A fitted model's guesses for possibly hypothetical materials.

melt-quenched amorphous La$_{2}$O$_{3}$-Al$_{2}$O$_{3}$-ZrO$_{2}$-SiO$_{2}$ (molar ratio 22.5:22.5:33.3:21.7)
functional: ML-r²SCAN
remark: a learned potential made the glass
static k value: 16.1